- CsSr4V2CuH14 [Fm-3m]: ML-r²SCAN distance to the next valence band of its spin 0.01 eV
- KNa2PuCl6 [R3]: ML-r2SCAN+rVV10 distance to the next valence band of its spin 0.14 eV